Estimates from a network trained on simulations for possibly hypothetical materials (not simulated directly):

[ML-r²SCAN+rVV10] rhombohedral ScTi4Te8 (#166): imaginary part of the interband dielectric function at 1 eV = 18.0
[ML-r²SCAN+rVV10] tetragonal Fr2NbCl6 (#113): A_U = 0.53